Learned estimates of DFT results for known or invented materials:

ML-HSE run on SnTh2K2Te6 in Pmc2_1, no. 26 finished: predicted bandgap energy = 1.5 eV
ML-r2SCAN+rVV10 run on Fe(110) on NaTaO3(001) (orthorhombic perovskite structure) (remark: this method failed a lab check) finished: interface separation energy = 1.6 J/m^2
ML-HSE run on HfCa6O8 in Fm-3m, no. 225, Tm_Ca (remark: further charges may be stable; 4f levels left out) finished: E(0/+) - E_VBM = 5.7 eV
ML-r²SCAN run on AlFeCaSrO5 in P2_12_12_1, no. 19 (remark: without LO-TO splitting) finished: top zone-centre optical mode = 824 cm-1
ML-HSE run on ReSrN3 in C2/c, no. 15 finished: predicted bandgap energy = 3.0 eV
ML-r²SCAN run on Zn12SiRh14Au7 in R-3m, no. 166 finished: bare plasma frequency ωpl = 4.2 eV
ML-r²SCAN run on (110)-oriented K3Ho surface in Pm-3m, no. 221 finished: WF = 2.3 eV
ML-r²SCAN run on Re4Hg4Pb2Ba3O17 in C2, no. 5 finished: compression modulus = 58 GPa
ML-r2SCAN with HSE06 band edges run on ScPt/CdSe(0001) (remark: this method failed a lab check) finished: n-type Schottky barrier = -0.5 eV
ML-r²SCAN run on AlCo2Sc in P4/mmm, no. 123, neutral V_Sc, Sc-rich growth conditions finished: formation energy E_f = 2.9 eV
ML-r2SCAN, quasi-harmonic to first order run on Mn2Sm2O7 in Fd-3m, no. 227 finished: average linear CTE at 300 K (r2SCAN) = 8 ppm/K
ML-r2SCAN+rVV10 run on Zr4Y4O5N4I6 in I-4m2, no. 119 finished: electron band mass = 1.0 mₑ